{"formula": "BeO (10−10) (wurtzite type) covered by Cu (001)", "xc": "ML-r2SCAN+rVV10", "remark": "this method failed a lab check", "work of separation [J/m^2]": 0.71}
{"formula": "film of Fe3Ni on amorphous Al2O3", "xc": "ML-r²SCAN", "remark": "a learned potential made the glass; this method failed a lab check", "metal gate effective work function [eV]": 4.38}
{"formula": "Y4Cu2MnFeO10", "sg": "Pm", "case": "at 300 K", "xc": "ML-r2SCAN+U", "phonon thermal conductivity of the isotopically pure crystal [W/m·K]": 4.1}
{"formula": "Y3Hf2Mn3VSi6", "sg": "I-4m2", "xc": "ML-r²SCAN", "predicted electronic band gap [eV]": 0.00}
{"formula": "triclinic potassium barium aluminum nitride (KBaAl3N4)", "sg": "#2", "xc": "ML-HSE06", "predicted electronic band gap [eV]": 3.40}
{"formula": "amorphous Ge74Ni26 oxide", "xc": "ML-r2SCAN with HSE06's shift", "remark": "a learned potential made the glass; this method failed a lab check", "predicted Tauc gap [eV]": 4.28}
{"formula": "cubic ThNiLi intermetallic", "sg": "#216", "xc": "ML-r²SCAN", "B_0 [GPa]": 70}
{"formula": "hexagonal Cr5Ge3O", "sg": "#193", "xc": "ML-r²SCAN", "ρ(300 K) [μΩ cm]": 108}
{"formula": "amorphous (SiO2)0.625(La2O3)0.136(TiO2)0.239", "xc": "ML-r²SCAN", "remark": "a learned potential made the glass", "predicted energy gap including band tails [eV]": 3.42}
{"formula": "In0.3125Ga0.6875N/GaN heterojunction, coherently strained to (0001)-oriented GaN", "xc": "ML-HSE06+SOC", "remark": "this method failed a lab check", "CBM of the second layer relative to the first layer [eV]": 0.83}
{"formula": "AgF2", "sg": "I4/mcm", "case": "at 300 K", "xc": "ML-r²SCAN", "phonon thermal conductivity of the isotopically pure crystal [W/m·K]": 3.08}
{"formula": "Ti (11-20)/ML BiOI junction", "xc": "ML-r2SCAN+rVV10", "unrelaxed W_sep [J/m^2]": 1.50}
{"formula": "orthorhombic vanadium gold silicide (V12AuSi3)", "sg": "#47", "xc": "ML-r²SCAN", "shear modulus μ [GPa]": 93}
{"formula": "orthorhombic BaLi16La7Ni7Pd", "sg": "#63", "xc": "ML-r²SCAN", "ρ(300 K) [μΩ cm]": 95}
{"formula": "Si/Si0.21875Ge0.78125 heterojunction, coherently strained to (110)-oriented Si", "xc": "ML-HSE06+SOC", "remark": "this method failed a lab check", "CBM of the second layer relative to the first layer [eV]": 0.13}
{"formula": "SiC (110) (zinc blende structure) covered by In (101)", "xc": "ML-r2SCAN+rVV10", "remark": "this method failed a lab check", "work of separation [J/m^2]": 1.80}
{"formula": "Sb(0001) on La2O3(0001) (A-type sesquioxide structure)", "xc": "ML-r2SCAN+rVV10 with HSE06 band edges", "φ_Bn [eV]": 3.14}
{"formula": "Sm2Au4Hf3Ge", "sg": "P-4m2", "xc": "ML-r²SCAN", "shear modulus μ [GPa]": 32.2}
{"formula": "SrHfO3 (001) (orthorhombic perovskite type) covered by Al3Sc (111)", "xc": "ML-r2SCAN+rVV10", "remark": "this method failed a lab check", "work of separation [J/m^2]": 1.37}
{"formula": "Hf in Co at 650 K", "xc": "ML-r²SCAN", "grain boundary segregation free energy [eV]": -0.76}
{"formula": "orthorhombic lutetium tantalum molybdenum nitride (Lu2TaMoN4)", "sg": "#62", "xc": "ML-r²SCAN", "formation energy per atom [eV per atom]": -1.49}
{"formula": "orthorhombic ZnSbON", "sg": "#29", "case": "N-on-O antisite defect (NO)", "xc": "ML-r2SCAN with HSE06 band edges", "remark": "further charges may be stable", "trap level E_t − E_v (0/-) [eV]": 0.62}
{"formula": "triclinic Er3LuInBi3O15", "sg": "#2", "case": "neutral O vacancy (VO), under oxygen-rich conditions", "xc": "ML-r²SCAN", "E_form [eV]": 1.17}
{"formula": "ErGa3 contact on ZnTe (110)", "xc": "ML-r2SCAN with HSE06 band edges", "remark": "this method failed a lab check; 4f levels left out", "φ_Bn [eV]": 0.92}